Surrogate-model predictions for possibly hypothetical materials (not simulated directly).

With ML-r2SCAN, we obtain for a Fe₃Y gate on a-HfO₂ (remark: a learned potential made the glass; this method failed a lab check) an eWF of 3.45 eV.
With ML-r2SCAN, we obtain for an InRu gate on a-HfSiO₄ (remark: a learned potential made the glass; this method failed a lab check) an eWF of 4.18 eV.